Zr-Ir-Pd compound Zr$_{2}$IrPd$_{5}$ in Pbam, #55
functional: ML-r2SCAN
C$_{abs}$/V of a small sphere in water (700–1350 nm): 2.17 μm²/μm³

NpAs$_{2}$S$_{7}$ in Fddd, #70, 300 K
functional: ML-r²SCAN+rVV10
90% thermal conductivity accumulation frequency: 61.9 1/cm

melt-quenched amorphous In$_{0.42}$Zn$_{0.32}$Sr$_{0.26}$O$_{1.21}$
functional: ML-r²SCAN with HSE06's shift
remark: a learned potential made the glass; this method failed a lab check
refractive index at 633 nm: 2.047

Ba5Tl6 in P-6m2
functional: ML-r2SCAN
reflectivity for light of wavelength 550 nm: 53.4 %

cesium tin fluoride Cs$_{4}$Sn$_{3}$F$_{10}$ in C2, #5
functional: ML-r2SCAN
bulk modulus B: 14 GPa

Hf-Ta-Rh compound Hf$_{2}$TaRh$_{5}$ in Pbam, #55
functional: ML-r2SCAN
constant-volume specific heat capacity at 298 K: 0.181 J/(g K)

CdCaSbP in Pnma, #62
functional: ML-r²SCAN + spin-orbit coupling
CB spin splitting: 0.0 meV

potassium zirconium tungsten oxide K$_{2}$ZrW$_{2}$O$_{9}$ in P2$_{1}$/m, #11, 300 K
functional: ML-r2SCAN
four-phonon scattering as a percentage of all scattering of heat-carrying phonons: 15.1

potassium zinc zirconium selenide K$_{2}$Zn$_{2}$ZrSe$_{5}$ in C2/m, #12
functional: ML-r2SCAN
Young's modulus E: 45.0 GPa

scandium bismuth selenide ScBiSe$_{3}$ in Fddd, #70
functional: ML-HSE06
ρ: 5.91 g/cc

bismuth calcium plutonium oxide BiCaPuO$_{6}$ in P$\bar{3}$1c, #163
functional: ML-r²SCAN+U
energy offset ΔE to the next same-spin valence band: 0.015 eV

Y-Ti-Cd-Bi compound YTi$_{2}$CdBi$_{2}$ in P4/m, #83
functional: ML-r2SCAN
magnetic moment: 0.000 μB/atom